Source of all values: a machine-learned model estimating the named method's output, not calculations or measurements. Some random noise has been added.

Evaluating the binding energy (neutral pair relative to its separate neutral parts, positive if bound) for monolayer WS2 containing Zr at a site normally held by W and a vacancy on the S sublattice as nearest neighbours with ML-HSE06 gives about 1.2 eV.
For reference, the ML-r2SCAN interface segregation energy (referenced to the dopant inside the semiconductor, negative if the best interface site attracts it) for In on a host lattice site at the Ge(110) face beneath a layer of IrSn2 (remark: an idealized interface) is about -0.66 eV.
The ML-r2SCAN+rVV10 value of the relaxed interfacial work of separation for Rh(001) deposited over N at a coverage of 0.67 ML on BaWO4(001) (scheelite structure) (remark: this method failed a lab check: a work of adhesion's change between two substrates) is 0.46 J/m2.
For the incremental interstitial binding energy for the complex formed when a single Al interstitial joins a single Bi4V defect in Si (remark: all defects neutral), the ML-HSE06 value is 1.25 eV.
The ML-HSE06 result for the complex binding energy (sum of the two neutral formation energies minus that of the neutral pair) of interstitial Co as a nearest neighbour of the Al_i defect in SiGe (F-43m) is 1.0 eV.
For a system consisting of interstitial Au next to Br at a site normally held by As in InGaAs2, the ML-HSE06 neutral complex binding energy is 0.90 eV.
For Re(0001) deposited over F impurities at 4.0e14 cm⁻² on TiO2(101) (rutile structure) (remark: this method failed a lab check: a work of adhesion's change between two substrates), the interfacial work of separation at the ML-r2SCAN+rVV10 level of theory is about 1.5 J/m2.
If ML-HSE06 is used for germanium in which a single vacancy has captured the Zr interstitial, the resulting pair dissociation energy (energy needed to split the neutral pair into isolated neutral defects) is 2.27 eV.
Applied to interstitial Ag trapped by a monovacancy with four B substituted in its first shell in germanium, ML-HSE06 gives the capture energy (drop in energy on adding one neutral interstitial to the neutral cluster) as 3.2 eV.
